Surrogate-model predictions (not first-principles results).

crystal & space group & method & estimated energy band gap [eV] \\
\hline
monoclinic KTlCoF$_{4}$ (potassium thallium cobalt fluoride) & P2$_{1}$/m & ML-hybrid DFT (HSE06) & 4.55 \\